Surrogate-model predictions

| Crystal | Theory | Remark | Result |
|---|---|---|---|
| Fddd TiSi2(111) on I-42d CuBSe2(101) | ML-predicted r2SCAN+rVV10 | this method failed a lab check: work of separation | interface separation energy 1.6 J/m^2 |
| tetragonal LaOF(100)/cubic KBr(110) | ML-predicted r2SCAN+rVV10 | - | interface separation energy 0.42 J/m^2 |
| marcasite-type NiSb2(010)/tetragonal YSi2(101) | ML-predicted r2SCAN+rVV10 | - | interface separation energy 1.6 J/m^2 |
| Ca(111) on LiGaO2(010) (β-NaFeO2 structure) | ML-predicted r2SCAN+rVV10 | this method failed a lab check: a work of adhesion's change between two substrates | work of interfacial separation per unit area 2.51 J/m^2 |
| cubic Ir(100)/orthorhombic IrSi(011) | ML-predicted r2SCAN+rVV10 | - | interface separation energy 4.54 J/m^2 |
| P63/mmc La(0001) on Cmcm VB(111) | ML-predicted r2SCAN+rVV10 | - | interface separation energy 2.95 J/m^2 |
| I4/mmm In(101) on I41/amd Sn(100) | ML-predicted r2SCAN+rVV10 | - | interface separation energy 1.04 J/m^2 |
| P42/mmc PtS(100) on Pnnm CaCl2(100) | ML-predicted r2SCAN+rVV10 | - | interface separation energy 0.5 J/m^2 |